Surrogate-model predictions (not calculations)

crystal; space group; case; functional; remark; result
amorphous Ge33Si22Se23Te22; -; -; an ML model of a learned potential; -; density (d) 4.34 g/cc
Pm-3m RuAl(100) on P-3m1 Co2AlSi2(0001); -; -; ML-r²SCAN+rVV10; this method failed a lab check; work of interfacial separation 5.66 J/m2
(010)-oriented La2Ir4Li3 surface; Cmce; -; an ML model of the study of adsorption in HSE06 (starting from r²SCAN's structures); -; HSE06 adsorption energy of CO -2.48 eV
Mg3ZnTe4; P-4m2; hydrogen interstitial (H_i), in the growth limit that most favours this defect; ML-r²SCAN+rVV10 with HSE06 band edges; further charges may be stable; formation energy ΔE_f with the Fermi level at the center of the bandgap 1.84 eV
NaLaSn2Se4; P2/m; (001) surface, from the bulk band edges; ML-HSE06; -; ionization potential (IP) 4.07 eV
BaCaHfAl2O7; P-3m1; -; ML-r²SCAN and PBEsol+U; -; low-frequency dielectric constant 17.9
InZr on an amorphous SiO2 substrate; -; -; ML-r2SCAN; "a learned potential made the glass; this method failed a lab check"; eWF 4.04 eV
interface of InxAl1−xN (x = 0.0625) with AlxGa1−xN (x = 0.375), coherently strained to (10−10)-oriented GaN; -; -; ML-HSE06 with spin–orbit coupling; this method failed a lab check; conduction band offset E_c(Al0.375Ga0.625N) − E_c(In0.0625Al0.9375N) -0.45 eV
Pb2LaCd3F12; R-3m; -; ML-r2SCAN; -; formation enthalpy -2.81 eV per atom
hafnium(IV) selenide; P-3m1; substitutional niobium on the hafnium site (Nb_Hf), in the growth limit that most favours this defect; ML-r²SCAN+rVV10 with HSE06 band edges; further charges may be stable; formation energy ΔE_f with the Fermi level at the center of the bandgap 0.69 eV
(103)-oriented NiGa2SiP4 surface; I-4; -; ML-r2SCAN; -; γ_surf 0.97 J/m2
Ra8La4Ta3MnN16; P-4m2; -; ML-r2SCAN; -; low-frequency dielectric constant 27.1
Fm-3m NdS (100)/Cmc21 Sr2Nb2O7 (010) contact; -; -; ML-r²SCAN+rVV10 with HSE06 band edges; "this method failed a lab check; 4f levels left out"; n-type Schottky barrier -0.02 eV
iron-silicon-boron metallic glass (69 at.% Fe, 8 at.% Si and 23 at.% B); -; -; ML-r2SCAN; "a learned potential made the glass; the modulus is about 15% above a fully relaxed glass's"; Young's modulus of elasticity 188 GPa
(010)-oriented Rb2AmO3 surface; C2/m; -; ML-RPBE; -; energy of adsorption of CO (GGA-RPBE) -0.78 eV
interface of NaNbO3 with KxAg1−xSbO3 (x = 0.5), coherently strained to (001)-oriented KTa0.5Sb0.5O3; -; -; an ML model of a dielectric-dependent hybrid with spin–orbit coupling; this method failed a lab check; conduction band offset E_c(K0.5Ag0.5SbO3) − E_c(NaNbO3) -1.71 eV
AgSb2O6; P42/mnm; -; ML-r2SCAN; -; plasma energy ħω_p 0.90 eV
La2TaN3; C2/c; -; ML-r2SCAN; -; formation enthalpy -1.50 eV per atom
(011)-oriented Ag2Te2O7 surface; Pnma; -; ML-r2SCAN; -; ionization potential (IP) 6.11 eV
(201)-oriented Dy6Mg3Si2Sn4 surface; P4/mbm; -; an ML model of the study of adsorption in HSE06 (starting from r²SCAN's structures); -; hybrid-DFT (HSE06) adsorption energy for *N -1.53 eV
(201)-oriented Ho2Be2N3 surface; C2/m; -; ML-RPBE; -; RPBE adsorption energy of O -1.87 eV
CdSeO4·H2O; P21/c; -; ML-r2SCAN; -; effective mass of a hole (m*_h) 4.2 m_e
Tm6TaInB3O13; P-31m; -; ML-r2SCAN; -; plasma energy ħω_p 1.47 eV
(112)-oriented LaHfSb surface; I4/mmm; -; ML-r2SCAN; -; work function Φ 3.40 eV